ML estimates (not simulated directly):

[ML-r²SCAN] Ge3SeS2 in P3m1 (remark: without LO-TO splitting): highest Γ-point phonon frequency = 287 cm⁻¹
[ML-r²SCAN] Ba2Cd3P2O2 in I4/mmm (remark: without LO-TO splitting): highest Γ-point phonon frequency = 398 cm⁻¹
[ML-r²SCAN] Sc9Na2B16 in R-3m (remark: without LO-TO splitting): highest Γ-point phonon frequency = 866 cm⁻¹
[ML-r2SCAN+rVV10] Ca3Sr9As4P4 in Pmmn (remark: without LO-TO splitting): highest Γ-point phonon frequency = 286 cm⁻¹
[ML-r2SCAN+rVV10] C19H17N in P2_1 (remark: without LO-TO splitting): highest Γ-point phonon frequency = 3226 cm⁻¹
[ML-r²SCAN] SnMgPd2Se4 in I4_1/amd (remark: without LO-TO splitting): highest Γ-point phonon frequency = 252 cm⁻¹
[ML-r²SCAN] Sc2PdO4 in P4/ncc (remark: without LO-TO splitting): highest Γ-point phonon frequency = 670 cm⁻¹
[ML-r2SCAN+U] FeLiSrF6 in C2 (remark: without LO-TO splitting): highest Γ-point phonon frequency = 540 cm⁻¹
[ML-r²SCAN] Al4La2Na11CsF30 in Cm (remark: without LO-TO splitting): highest Γ-point phonon frequency = 660 cm⁻¹
[ML-r2SCAN+rVV10] MgYLi4P3 in R3m (remark: without LO-TO splitting): highest Γ-point phonon frequency = 455 cm⁻¹
[ML-r²SCAN] Cu2SiO3 in I4/mmm (remark: without LO-TO splitting): highest Γ-point phonon frequency = 1012 cm⁻¹
[ML-HSEsol] PbHf2BaS6 in Pmn2_1 (remark: without LO-TO splitting): highest Γ-point phonon frequency = 405 cm⁻¹
[ML-r²SCAN] Cu2O3 in R-3c (remark: without LO-TO splitting): highest Γ-point phonon frequency = 582 cm⁻¹
[ML-r2SCAN+rVV10] H in P6_3/mmc (remark: without LO-TO splitting): highest Γ-point phonon frequency = 2436 cm⁻¹
[ML-r2SCAN+rVV10] V5NbTiSi2As5 in P4mm (remark: without LO-TO splitting): highest Γ-point phonon frequency = 409 cm⁻¹
[ML-r²SCAN] PtO2 in Pnnm (remark: without LO-TO splitting): highest Γ-point phonon frequency = 711 cm⁻¹